Surrogate-model predictions

Task: estimate the ML-DFT-r2SCAN result for vanadium hopping between interstitial positions in indium phosphide (InP) (q=+1).
Answer: migration barrier 1.02 eV

Q: What does ML-predicted DFT-HSE06 give for the ($\mathrm{Cu_{Hf}}$ + $\mathrm{P_{Hf}}$) complex in polar orthorhombic hafnium oxide (Pca2$_1$, orthorhombic) (remark: shallow levels aren't counted)?
A: The (+1/0) CTL above the VBM is 0.88 eV.

Q: What does surrogate DFT-HSE06 give for Ca on Zr's site next to interstitial C in monoclinic ZrO2 (P21/c)?
A: The complex binding energy (($\mathrm{Ca_{Zr}}$-$\mathrm{C_{i}}$) (q = -1) formed from $\mathrm{Ca_{Zr}}$ (q = -2) + $\mathrm{C_{i}}$ (q = +1), positive if bound) is 0.93 eV.

Task: estimate the ML-predicted DFT-HSE06 result for Sn on Ga's site next to interstitial Cr in wurtzite GaN (P63mc) (remark: shallow levels aren't counted).
Answer: (+3/+2) CTL below the CBM 2.1 eV

Task: estimate the estimated DFT-HSE06 result for the ($\mathrm{Mn_{i}}$ + $\mathrm{O_{i}}$) complex in zinc blende SiGe (an ordered alloy) (remark: shallow levels aren't counted).
Answer: (+2/+1) CTL above the VBM 0.11 eV

Q: What does ML-estimated DFT-HSE06 give for C on a lattice site complexed with a vanadium interstitial in silicon (Si)?
A: The complex binding energy (($\mathrm{C_{Si}}$-$\mathrm{vanadium_{i}}$) (q = +1) formed from $\mathrm{C_{Si}}$ (q = 0) + $\mathrm{vanadium_{i}}$ (q = +1), positive if bound) is 0.08 eV.

Task: estimate the surrogate DFT-r2SCAN result for Lu hopping between interstitial positions in gallium arsenide (GaAs) (q=+3).
Answer: migration barrier 1.69 eV

Task: estimate the surrogate DFT-HSE06 result for the ($\mathrm{Mg_{Si}}$ + $\mathrm{Sb_{Si}}$) complex in β-silicon nitride (P6$_3$/m, hexagonal).
Answer: complex binding energy (($\mathrm{Mg_{Si}}$-$\mathrm{Sb_{Si}}$) (q = -3) formed from $\mathrm{Mg_{Si}}$ (q = -2) + $\mathrm{Sb_{Si}}$ (q = -1), positive if bound) -0.65 eV

Task: estimate the ML-estimated DFT-HSE06 result for Ni migration by the interstitial mechanism in Al2O3 (R-3c) (corundum, charge +3).
Answer: migration barrier 3.23 eV

Q: What does ML-DFT-HSE06 give for the ($\mathrm{C_{Be}}$ + $\mathrm{Va_{O}}$) complex in wurtzite beryllium oxide?
A: The complex binding energy (E$_F$ at the CBM, positive if bound) is -0.83 eV.

Q: What does ML-estimated DFT-HSE06 give for W hopping between interstitial positions in α-quartz germanium dioxide (P3$_1$21, trigonal) (q=+6)?
A: The migration barrier is 1.8 eV.

Q: What does surrogate DFT-HSE06 give for Ca migration by the interstitial mechanism in Y3Al5O12 (Ia-3d) (garnet, charge +2)?
A: The migration barrier is 0.83 eV.

Task: estimate the ML-estimated DFT-HSE06 result for Cu hopping between interstitial positions in bixbyite yttrium oxide (Ia-3, cubic) (q=+2).
Answer: migration barrier 0.93 eV

Task: estimate the ML-predicted DFT-HSE06 result for the ($\mathrm{Va_{O}}$ + $\mathrm{Co_{i}}$) complex in cuprite cuprous oxide.
Answer: complex binding energy (E$_F$ at the CBM, positive if bound) 0.53 eV

Q: What does surrogate DFT-HSE06 give for the ($\mathrm{Mg_{Sc}}$ + $\mathrm{Va_{O}}$) complex in cubic scandium oxide (Ia-3, cubic)?
A: The complex binding energy (neutral pair from neutral constituents, positive if bound) is 3.97 eV.

Q: What does ML-estimated DFT-r2SCAN give for N migration by the interstitial mechanism in MgO (Fm-3m) (rock-salt, charge +3)?
A: The migration barrier is 1.25 eV.